Surrogate-model predictions for materials that may not exist:

At the ML-r2SCAN+rVV10 level, the TiN(100)/monolayer α-In2Se3 (tetrahedral In down) junction shows a work of separation without relaxation of 0.57 J/m².